Surrogate-model predictions

## β-Ga2O3, S on O's site next to Y on Ga's site
ML-estimated HSE06 results
pair binding energy (S_O(0) + Y_Ga(0) → S_O–Y_Ga(0)): -0.36 eV